# Approximate values from a learned model for real and hypothetical materials (not calculations)

Q: What does ML-DFT-r2SCAN give for Li2Ni19Si6O32 [R3m, No. 160]?
A: The minimum lattice thermal conductivity is 2.06 W/(m K).

Q: What does ML-r2SCAN+rVV10 give for Ba3CaSm4Ag4S12 [I222]?
A: The minimum lattice thermal conductivity is 0.595 W/(m K).

Task: estimate the ML-DFT-r2SCAN result for Ni2Zn6Ge [C2/m] (remark: probably metallic, and in good metals electrons carry most of the heat).
Answer: minimum lattice thermal conductivity 0.93 W/(m K)

Task: estimate the ML-DFT-r2SCAN result for Ag2HgGeSeS3 [Pna21, No. 33].
Answer: minimum lattice thermal conductivity 0.440 W/(m K)

Task: estimate the ML-DFT-r2SCAN result for TiNbMoAl [P4mm, No. 99] (remark: probably metallic, and in good metals electrons carry most of the heat).
Answer: minimum lattice thermal conductivity 1.12 W/(m K)

Q: What does ML-DFT-r2SCAN give for VPd6Sn [P4/mmm, No. 123] (remark: probably metallic, and in good metals electrons carry most of the heat)?
A: The minimum lattice thermal conductivity is 0.90 W/(m K).

Task: estimate the ML-DFT-r2SCAN result for Cu5Al3 [P63/mcm, No. 193] (remark: probably metallic, and in good metals electrons carry most of the heat).
Answer: minimum lattice thermal conductivity 1.22 W/(m K)

Task: estimate the ML-DFT-r2SCAN result for Sc3Nb4W [P4/mmm] (remark: probably metallic, and in good metals electrons carry most of the heat).
Answer: minimum lattice thermal conductivity 0.715 W/(m K)

Task: estimate the ML-r2SCAN+U result for RaMn2(Cr2O7)2 [P-1].
Answer: minimum lattice thermal conductivity 1.11 W/(m K)

Task: estimate the ML-DFT-r2SCAN result for Ni3Pd2Te4 [C2/m, No. 12] (remark: probably metallic, and in good metals electrons carry most of the heat).
Answer: minimum lattice thermal conductivity 0.564 W/(m K)

Q: What does ML-DFT-r2SCAN give for TcCoP [Pnma, No. 62] (remark: probably metallic, and in good metals electrons carry most of the heat)?
A: The minimum lattice thermal conductivity is 1.60 W/(m K).

Q: What does ML-r2SCAN+U give for CrPdMoO6 [P42nm, No. 102]?
A: The minimum lattice thermal conductivity is 1.75 W/(m K).